# ML estimates

With ML-r2SCAN+rVV10, we obtain for the La4FeAg(101) surface (C2/c) a work function Φ of 2.92 eV.
With ML-DFT-r2SCAN, we obtain for Ru3Be in contact with amorphous HfO2 (remark: a learned potential made the glass) an unrelaxed interfacial separation energy per unit area of 2.51 J/m^2.
Calculations on amorphous B50Al45Si5 oxide with ML-DFT-r2SCAN (remark: a learned potential made the glass) yield a static k value of 5.50.
With ML-DFT-HSE06, we obtain for LiLaOSe (P4/nmm) a predicted band-gap energy of 3.65 eV.
Calculations on the interchange of one Ba atom and one Sn atom in BaSn (Cmcm) (charge: 0) with ML-DFT-r2SCAN yield a close anti-site pair energy of 3.59 eV.
With ML-r2SCAN with HSE06 band edges, we obtain for a HfGa3/SiGe(001) stack (remark: this method failed a lab check) an electron barrier height of 0.54 eV.
With ML-r2SCAN+rVV10, we obtain for the Ta5B6(010)/K2PdCl4(100) interface (remark: this method failed a lab check) an ideal work of separation of 0.67 J/m^2.
With ML-HSE06 + SOC, we obtain for an AlAsP (81.25% P)/In0.125Al0.4375Ga0.4375Sb heterostructure, (001) orientation, at the in-plane lattice constant of InP (remark: this method failed a lab check) a conduction-band edge of In0.125Al0.4375Ga0.4375Sb above that of AlAs0.1875P0.8125 of 0.61 eV.
With ML-DFT-r2SCAN, we obtain for a V2H/SiGe(001) stack an areal energy density of the interface of 0.77 J/m^2.
Calculations on La2CoTi3O10 (I-4m2) with ML-r2SCAN+U yield a predicted band-gap energy of 2.10 eV.
Calculations on TiAl(101) in contact with YVO4(100) with ML-r2SCAN+rVV10 with HSE06 band edges yield an electron barrier height of 0.28 eV.
Calculations on Mn8Ni15Ir6Pt3 (C2/m) with ML-DFT-r2SCAN yield a predicted band-gap energy of 0.00 eV.
Calculations on Ba6Ge5N2 (Pmmn) with ML-DFT-r2SCAN yield a shear modulus of 23.1 GPa.
Calculations on Rb3Mg2ZnF9 (P-3m1) with ML-DFT-r2SCAN yield a formation energy per atom of -3.33 eV per atom.
With ML-DFT-r2SCAN, we obtain for VCoZn2 (P4/mmm) a formation energy per atom of -0.05 eV per atom.
Calculations on amorphous Ge87In9Se4 oxide with ML-r2SCAN with HSE06's shift (remark: a learned potential made the glass; this method failed a lab check) yield a predicted optical band gap Eg from the Tauc plot of 4.41 eV.